Surrogate-model predictions

surrogate r²SCAN+rVV10 run on V₃Ge(111)/RbLuS₂(0001) junction (remark: this method failed a lab check: work of separation) finished: work of separation = 0.34 J/m²
surrogate r²SCAN+rVV10 run on BaAg₅(0001)/cubic strontium zirconate (100) junction (remark: this method failed a lab check: work of separation) finished: work of separation = 1.02 J/m²
surrogate r²SCAN+rVV10 run on technetium(0001)/scandium monotelluride (101̄0) junction finished: work of separation = 1.54 J/m²
surrogate r²SCAN+rVV10 run on vanadium aluminum carbide (0001)/TlAgTe(101) junction (remark: this method failed a lab check: work of separation) finished: work of separation = 2.37 J/m²
surrogate r²SCAN+rVV10 run on copper(111)/indium antimonide (110) junction (remark: this method failed a lab check: work of separation) finished: work of separation = 1.5 J/m²
surrogate r²SCAN+rVV10 run on Ti₃B₄(001)/cubic boron nitride (110) junction (remark: this method failed a lab check: work of separation) finished: work of separation = 2.45 J/m²
surrogate r²SCAN+rVV10 run on barium stannate (110)/germanium(110) junction finished: work of separation = 1.66 J/m²
surrogate r²SCAN+rVV10 run on copper(110)/Hf₃Si₂(100) junction finished: work of separation = 3.91 J/m²